# ML estimates for known or invented materials (not calculations)

Formula  Symmetry  Method  E_form [eV/atom]
Li3Ca3AgTe2  I4mm  ML-DFT-r2SCAN  -0.91